Estimated by a model fitted to DFT

{"formula": "Ni(111) on YSi(010) (CrB structure)", "xc": "ML-r2SCAN+rVV10", "remark": "this method has passed no lab check, and failed one on pairs that react", "ideal work of separation (W_sep) [J/m²]": 3.06}
{"formula": "P4mm BaTiO3(100) on P-43m Cu3TaS4(100)", "xc": "ML-r2SCAN+rVV10", "separation work [J/m²]": 1.07}
{"formula": "cubic AcH2(110) on trigonal Zr5Te6(11-20)", "xc": "ML-r2SCAN+rVV10", "separation work [J/m²]": 1.26}
{"formula": "rhombohedral Sb(0001) on pyrochlore Bi2Ru2O7(111)", "xc": "ML-r2SCAN+rVV10", "separation work [J/m²]": 0.68}
{"formula": "tetragonal SrHCl(001) on cubic Rb2Se(111)", "xc": "ML-r2SCAN+rVV10", "separation work [J/m²]": 0.14}
{"formula": "C2/m Al2O3(100) on P4/nmm PbClF(001)", "xc": "ML-r2SCAN+rVV10", "separation work [J/m²]": 0.34}
{"formula": "cubic NdB6(111) on orthorhombic Ca2Ge(100)", "xc": "ML-r2SCAN+rVV10", "remark": "this method failed a lab check: work of separation", "separation work [J/m²]": 0.97}
{"formula": "monoclinic Gd3BiO3(100) on cubic BaSnO3(110)", "xc": "ML-r2SCAN+rVV10", "separation work [J/m²]": 2.24}
{"formula": "P-3m1 AgScSe2(10-10) on I-42d CuPN2(110)", "xc": "ML-r2SCAN+rVV10", "separation work [J/m²]": 1.1}
{"formula": "cuprite Cu2O(110) on orthorhombic BaPbO3(001)", "xc": "ML-r2SCAN+rVV10", "separation work [J/m²]": 1.69}
{"formula": "cubic LaSn3(111) on hexagonal Sc5Si3(0001)", "xc": "ML-r2SCAN+rVV10", "separation work [J/m²]": 1.85}
{"formula": "triclinic HfZrO4(001) [baddeleyite (001)] on orthorhombic AlInN2(010) [wurtzite (10-10)]", "xc": "ML-r2SCAN+rVV10", "separation work [J/m²]": 1.72}
{"formula": "cubic TaN(100) on orthorhombic Pb2OClF(010)", "xc": "ML-r2SCAN+rVV10", "remark": "this method failed a lab check: work of separation", "separation work [J/m²]": 0.65}
{"formula": "orthorhombic Cu3Sn(001) on tetragonal CoSn2(100)", "xc": "ML-r2SCAN+rVV10", "separation work [J/m²]": 1.4}
{"formula": "trigonal Ta2C(10-10) on hexagonal Co(10-11)", "xc": "ML-r2SCAN+rVV10", "separation work [J/m²]": 5.03}
{"formula": "P-62m Pt2Ge(10-11) on Cmcm ScGe(010)", "xc": "ML-r2SCAN+rVV10", "separation work [J/m²]": 3.16}
{"formula": "P42/mnm RuO2(101) on Fd-3m SrPd2(100)", "xc": "ML-r2SCAN+rVV10", "separation work [J/m²]": 1.95}
{"formula": "P6/mmm NdGa2(0001) on P6/mmm TiB2(10-12)", "xc": "ML-r2SCAN+rVV10", "separation work [J/m²]": 3.26}
{"formula": "cubic Pd3Sn(110) on orthorhombic RbO(011)", "xc": "ML-r2SCAN+rVV10", "remark": "this method failed a lab check: work of separation", "separation work [J/m²]": 0.57}
{"formula": "hexagonal TaB2(10-11) on B2 VTc(111)", "xc": "ML-r2SCAN+rVV10", "separation work [J/m²]": 3.94}
{"formula": "cubic Ir(111) on trigonal Ti6O(10-10)", "xc": "ML-r2SCAN+rVV10", "separation work [J/m²]": 5.71}
{"formula": "trigonal Co2AlSi2(11-20) on hexagonal Pt2Ge(10-10)", "xc": "ML-r2SCAN+rVV10", "separation work [J/m²]": 3.53}
{"formula": "TaN(11-20) [P-62m] on monoclinic Co2Al9(001)", "xc": "ML-r2SCAN+rVV10", "separation work [J/m²]": 2.92}
{"formula": "cubic Nb3Al2C(100) on cubic HoTe(100)", "xc": "ML-r2SCAN+rVV10", "separation work [J/m²]": 1.88}
{"formula": "Fd-3m ScNi2(111) on R-3m KTbS2(0001)", "xc": "ML-r2SCAN+rVV10", "remark": "this method failed a lab check: work of separation", "separation work [J/m²]": 0.44}
{"formula": "Pm-3m TiIr3(100) on Pm-3m CsPbF3(100)", "xc": "ML-r2SCAN+rVV10", "remark": "this method failed a lab check: work of separation", "separation work [J/m²]": 1.27}
{"formula": "cubic ScPt(110) on hcp Tl(10-10)", "xc": "ML-r2SCAN+rVV10", "separation work [J/m²]": 1.41}
{"formula": "P63/mmc Cr2AlC(0001) on P6322 BaAl2O4(0001)", "xc": "ML-r2SCAN+rVV10", "remark": "this method failed a lab check: work of separation", "separation work [J/m²]": 1.91}
{"formula": "polar orthorhombic hafnia-type HfO2(110)/Fe(110) interface", "xc": "ML-r2SCAN+rVV10", "remark": "this method failed a lab check: a work of adhesion's change between two substrates", "ideal work of separation (W_sep) [J/m²]": 2.2}
{"formula": "CaWO4(001)/La(111) interface", "xc": "ML-r2SCAN+rVV10", "remark": "this method failed a lab check: a work of adhesion's change between two substrates", "ideal work of separation (W_sep) [J/m²]": 1.16}
{"formula": "tetragonal SnF4(001) on trigonal SrZn2P2(10-11)", "xc": "ML-r2SCAN+rVV10", "separation work [J/m²]": 0.68}
{"formula": "cubic NbO(100) on tetragonal InGaP2(100) [zincblende (110)]", "xc": "ML-r2SCAN+rVV10", "remark": "this method failed a lab check: work of separation", "separation work [J/m²]": 2.33}